Machine-learning estimates, not calculations

α-Ta(110) with a hexagonal SrAg$_5$(10-10) overlayer
functional: ML-estimated r²SCAN+rVV10
W$_{sep}$: 2.6 J m-2

hexagonal Tc(10-10) with a L12 VIr$_3$(100) overlayer
functional: ML-estimated r²SCAN+rVV10
W$_{sep}$: 6.2 J m-2

V(110) in contact with ε-TaN-type TaN(11−20)
functional: ML-estimated r²SCAN+rVV10
remark: this method has passed no lab check, and failed one on pairs that react
W$_{sep}$: 4.7 J m-2

cubic LaSe(100) with a trigonal Sb$_2$Te(0001) overlayer
functional: ML-estimated r²SCAN+rVV10
W$_{sep}$: 0.9 J m-2

Fm-3m SrF2(110) on I-42d CaGeN2(110)
functional: ML-estimated r²SCAN+rVV10
W$_{sep}$: 0.7 J m-2

rocksaline MgMoN$_2$(10-12) with a hexagonal Co(10-11) overlayer
functional: ML-estimated r²SCAN+rVV10
remark: this method failed a lab check: work of separation
W$_{sep}$: 2.7 J m-2

cubic NbN(100) with an orthorhombic CaTi$_2$O$_4$(021) overlayer
functional: ML-estimated r²SCAN+rVV10
W$_{sep}$: 2.7 J m-2

tetragonal Ca$_4$As$_2$O(101) with a bcc Mo(110) overlayer
functional: ML-estimated r²SCAN+rVV10
remark: this method failed a lab check: work of separation
W$_{sep}$: 1.9 J m-2

cubic BeS(111)A with a trigonal MgBr$_2$(0001) overlayer
functional: ML-estimated r²SCAN+rVV10
W$_{sep}$: 0.2 J m-2

tetragonal CuGaSe$_2$(101) with a monoclinic BaBiO$_3$(111) overlayer
functional: ML-estimated r²SCAN+rVV10
W$_{sep}$: 1.1 J m-2

Rh(001) in contact with Ni$_2$Si(210)
functional: ML-estimated r²SCAN+rVV10
remark: this method has passed no lab check, and failed one on pairs that react
W$_{sep}$: 4.6 J m-2

Sc(0001) in contact with WO$_3$(001)
functional: ML-estimated r²SCAN+rVV10
remark: this method failed a lab check: a work of adhesion's change between two substrates
W$_{sep}$: 4 J m-2

rhombohedral Al$_2$O$_3$(0001) with a hexagonal SrAg$_5$(0001) overlayer
functional: ML-estimated r²SCAN+rVV10
remark: this method failed a lab check: work of separation
W$_{sep}$: 1.7 J m-2

perovskite YScO$_3$(100) with an ilmenite-type CaSnO$_3$(10-14) overlayer
functional: ML-estimated r²SCAN+rVV10
W$_{sep}$: 2.3 J m-2

tetragonal Hf$_2$Ge(101) with a cubic Ir(110) overlayer
functional: ML-estimated r²SCAN+rVV10
W$_{sep}$: 5.1 J m-2

cubic Na$_2$S(111) with a cubic ZrMo$_2$(111) overlayer
functional: ML-estimated r²SCAN+rVV10
remark: this method failed a lab check: work of separation
W$_{sep}$: 1.1 J m-2